According to ML-r2SCAN+D3, amorphous Sb31As12Ge12S24Te21 (remark: a learned potential made the glass) has a ΔE_f of 0.0 eV/atom.
According to ML-r2SCAN+D3, amorphous Si22Sb78 (remark: a learned potential made the glass) has a ΔE_f of 0.0 eV/atom.